# Machine-learning estimates for real and hypothetical materials (not first-principles results)

With ML-r2SCAN+rVV10, we obtain for Ba2Si4Ag11As4P in #15 (remark: probably metallic, and in good metals electrons carry most of the heat) a κ_min of 0.58 W m-1 K-1.
Calculations on BiMgRh2Ti2 in #122 with ML-DFT (r2SCAN) yield a κ_min of 0.73 W m-1 K-1.
With ML-r2SCAN+rVV10, we obtain for ordered Ba2As0.5P0.5 in #123 (remark: probably metallic, and in good metals electrons carry most of the heat) a κ_min of 0.30 W m-1 K-1.
Calculations on SnHfNdF11 in #72 with ML-DFT (r2SCAN) yield a κ_min of 0.9 W m-1 K-1.
Calculations on ZnRbSb in #62 with ML-r2SCAN+rVV10 yield a κ_min of 0.34 W m-1 K-1.
With ML-DFT (r2SCAN), we obtain for Cd5AgF12 in #2 a κ_min of 0.80 W m-1 K-1.
Calculations on Ag6HgSe6S2 in P-31m with ML-r2SCAN+rVV10 (remark: probably metallic, and in good metals electrons carry most of the heat) yield a κ_min of 0.37 W m-1 K-1.
With ML-DFT (r2SCAN), we obtain for CuNbSi2 in #129 (remark: probably metallic, and in good metals electrons carry most of the heat) a κ_min of 1.5 W m-1 K-1.
Calculations on PdCo2Ti in #123 with ML-DFT (r2SCAN) (remark: probably metallic, and in good metals electrons carry most of the heat) yield a κ_min of 1.3 W m-1 K-1.
With ML-DFT (r2SCAN), we obtain for Pd3MnBa2Ge4 in #115 (remark: probably metallic, and in good metals electrons carry most of the heat) a κ_min of 0.58 W m-1 K-1.
Calculations on Cd2Ba2As3 in #12 with ML-r2SCAN+rVV10 yield a κ_min of 0.49 W m-1 K-1.
With ML-DFT (r2SCAN), we obtain for AlIn5Sr in #123 (remark: probably metallic, and in good metals electrons carry most of the heat) a κ_min of 0.41 W m-1 K-1.